Surrogate-model predictions for possibly hypothetical materials:

triclinic AgV₂(C₂O₇)₂ (P1̄) by ML-r2SCAN+U -> E_form -1.58 eV per atom
LaMg2Ni (Amm2) by ML-r²SCAN -> E_form -0.17 eV per atom
Li2La3Al2Ge3O5 (R-3m) by ML-r²SCAN -> E_form -2.27 eV per atom
Ti2VB8 (C2/m) by ML-r²SCAN -> E_form -0.75 eV per atom